Estimates from a network trained on simulations

At the ML-r2SCAN meta-GGA level, H in Ti at 650 K shows a GB segregation free energy of 0.01 eV.
According to ML-HSE06 hybrid DFT, Ta<sub>2</sub>InS<sub>4</sub> in Imm2 has a predicted bandgap of 0.00 eV.